Estimated by a model fitted to DFT

We ran estimated HSE06 on Se substituting for Si with substitutional C on the Si site as its nearest neighbour in 3C-SiC and found that its equilibrium binding energy at the valence band's top is 0.12 eV.